Estimated by a model fitted to DFT

Crystal; Symmetry; System; Theory; Remark; Result
alpha-Al2O3; -; 1NN complex of substitutional Li on the Al site with one Sn atom in place of a host Al atom; ML-estimated HSE06; shallow levels aren't counted; ε(+2/+1) referenced to the valence band edge 0.37 eV
4H-SiC; -; Sb-on-C substitution paired with substitutional C on the Si site at nearest-neighbour distance; ML-predicted HSE06; shallow levels aren't counted; E(+2/+1) − E_VBM 0.27 eV
bixbyite In2O3; Ia-3; sulfur on the oxygen site beside an I_O substitution; estimated HSE06; shallow levels aren't counted; +3/+1 ionization level above the VBM 1.34 eV
ZrSiO4; I41/amd; Cl_i-Cl_i complex; ML-HSE06; shallow levels aren't counted; ε(-1/-2) referenced to the valence band edge 4.47 eV